Estimates, from a fitted model

For each compound: ML-estimated band gap [electronvolts]; ML-estimated static dielectric constant ε(0)
HgS0.95O0.05 (space group P63mc): 1.21 21.2
ZnVGdO5: 3.04 13.4
Ho3GaS6: 2.83 13.0
CsNaCl2: 7.88 6.8
Ta2Rb3SbS11: 2.13 10.1
Ca3Bi0.4Pb0.6As: 0.46 21.9
Zn3CeN3: 1.46 26.2
Cu2AlKO3F2 (space group R32, rhombohedral): 2.87 7.0